# Surrogate-model predictions for materials that may not exist (not simulated directly)

With ML-HSE06, we obtain for MnBPF8 (space group P1) a predicted bandgap energy of 6.14 eV.

With ML-HSE06, we obtain for Ra6CaCd2O9 (space group C2/c) a predicted bandgap energy of 3.16 eV.

With ML-HSE06, we obtain for La3Ti2O7 (space group I4/mmm) a predicted bandgap energy of 0.00 eV.

Calculations on SrPu3ZnBiO12 (space group P21/m) with ML-HSE06 yield a predicted bandgap energy of 2.14 eV.